- Ti3ZrBa24S24O8 (Pm): ML-r2SCAN0 (remark: without LO-TO splitting) top zone-centre optical mode 646 cm⁻¹
- Mo2InNaO8 (P2/c): ML-hybrid DFT (HSE06) (remark: without LO-TO splitting) top zone-centre optical mode 961 cm⁻¹
- Ni2CaSi2 (I4/mmm): ML-DFT (r2SCAN) (remark: without LO-TO splitting) top zone-centre optical mode 368 cm⁻¹
- SiP2Se6 (R3): ML-r2SCAN+rVV10 (remark: without LO-TO splitting) top zone-centre optical mode 493 cm⁻¹
- GaO2 (R-3m): ML-r2SCAN+U (remark: without LO-TO splitting) top zone-centre optical mode 861 cm⁻¹
- MoO3 (Cmcm): ML-DFT (r2SCAN) (remark: without LO-TO splitting) top zone-centre optical mode 1008 cm⁻¹
- NpAgKBr6 (P-31c): ML-r2SCAN+U (remark: without LO-TO splitting) top zone-centre optical mode 205 cm⁻¹
- NF3 (P213): ML-DFT (r2SCAN) (remark: without LO-TO splitting) top zone-centre optical mode 1402 cm⁻¹
- BaIBr (Pnma): ML-r2SCAN+rVV10 (remark: without LO-TO splitting) top zone-centre optical mode 127 cm⁻¹
- BiCsTe2 (R-3m): ML-r2SCAN+rVV10 (remark: without LO-TO splitting) top zone-centre optical mode 132 cm⁻¹
- Dy2Mn2O7 (Fd-3m): ML-r2SCAN+U (remark: without LO-TO splitting) top zone-centre optical mode 704 cm⁻¹
- SrBa3S4 (Cmmm): ML-r2SCAN+rVV10 (remark: without LO-TO splitting) top zone-centre optical mode 234 cm⁻¹
- Ga4Ca2Si5O18 (Cccm): ML-DFT (r2SCAN) (remark: without LO-TO splitting) top zone-centre optical mode 1137 cm⁻¹
- TaTiC2 (R-3m): ML-DFT (r2SCAN) (remark: without LO-TO splitting) top zone-centre optical mode 700 cm⁻¹
- double perovskite RuHoSr2O6: ML-r2SCANh (remark: without LO-TO splitting) top zone-centre optical mode 774 cm⁻¹
- FeMg2BaH8 (P-3m1): ML-DFT (r2SCAN) (remark: without LO-TO splitting) top zone-centre optical mode 1809 cm⁻¹
- Ag2GeF6 (P21/c): ML-DFT (r2SCAN) (remark: without LO-TO splitting) top zone-centre optical mode 610 cm⁻¹
- CoIr5Mg2B2 (Cm): ML-DFT (r2SCAN) (remark: without LO-TO splitting) top zone-centre optical mode 643 cm⁻¹
- ZnMgBaP2 (Cmc21): ML-r2SCAN+rVV10 (remark: without LO-TO splitting) top zone-centre optical mode 348 cm⁻¹
- Mg3Fe3Te10Ru6 (P-3m1): ML-DFT (r2SCAN) (remark: without LO-TO splitting) top zone-centre optical mode 280 cm⁻¹
- AuBi4Ag3Se4 (Pca21): ML-DFT (r2SCAN) (remark: without LO-TO splitting) top zone-centre optical mode 172 cm⁻¹
- InAsSe3 (P21/c): ML-r2SCAN+rVV10 (remark: without LO-TO splitting) top zone-centre optical mode 276 cm⁻¹
- SRu2Ge2 (I4/mmm): ML-DFT (r2SCAN) (remark: without LO-TO splitting) top zone-centre optical mode 359 cm⁻¹
- TiOBr2 (C2221): ML-r2SCAN+rVV10 (remark: without LO-TO splitting) top zone-centre optical mode 695 cm⁻¹